Formula & Method & Remark & Elastic modulus (E) [GPa] \\
\hline
amorphous Co–Ta–B (73 at.% Co, 3 at.% Ta and 24 at.% B) & ML-r2SCAN & a learned potential made the glass; the modulus is about 15% above a fully relaxed glass's & 192 \\